Estimates for ideal, clean interfaces

formula	theory	remark	work of separation [J/m²]
CrO₂(100) [P4₂/mnm] grown on Ni₃P(100) [I4̄]	estimated r²SCAN+rVV10	-	2.2
Cu₂SnTe₃(010) [Imm2] grown on La₂O₂S(0001) [P3̄m1]	estimated r²SCAN+rVV10	this method failed a lab check: work of separation	0.4
SrGa₄(103) [I4/mmm] grown on Ir(111) [Fm3̄m]	estimated r²SCAN+rVV10	-	3.3
Hf₅Ge₃(0001) [P6₃/mcm] grown on Cu(100) [Fm3̄m]	estimated r²SCAN+rVV10	-	3.5